Rough figures, taken from calculations and perturbed at random

| Formula | Symmetry | System | Functional | Remark | Result |
|---|---|---|---|---|---|
| ZrSiO4 | - | mobile interstitial Cr with charge +3, zircon-type, unpaired electrons: 3 | approximate HSE06 | - | rate-limiting migration barrier (along [0 0 1]) 1.54 eV |
| Ga2O3 | C2/m | interstitial Ag diffusion, β-phase, charge +1 | approximate r2SCAN | - | kinetic barrier to long-range diffusion (along [0 1 0]) 0.35 eV |
| zinc-blende ZnS | - | interstitial Pt in charge state 0 | approximate r2SCAN | - | migration barrier (in all three dimensions) 0.81 eV |
| zinc-blende GaSb | - | Zn interstitial with charge 0 | approximate r2SCAN | At the lowest form or the saddle a carrier is only weakly bound, and spreads over much of the supercell | migration barrier (in all three dimensions) 0.96 eV |
| Sc2O3 | Ia-3 | Mn migration by the interstitial mechanism, bixbyite, charge +3, unpaired electrons: 4 | approximate r2SCAN | - | migration barrier (in all three dimensions) 1.29 eV |
| GaP | F-43m | Pt_int, q = 0, zinc-blende | approximate r2SCAN | - | migration barrier (in all three dimensions) 1.38 eV |
| ZrO2 | - | interstitial N atom carrying total charge -3, monoclinic | approximate r2SCAN | The r2SCAN search in 96 sites also met a path whose top is at only about 1.2 eV | migration energy (within the (1 0 0) plane) 2.69 eV |
| TiO2 | I41/amd | vanadium migration by the interstitial mechanism, anatase, charge +5 | approximate r2SCAN | - | migration barrier for 3D percolation 2.25 eV |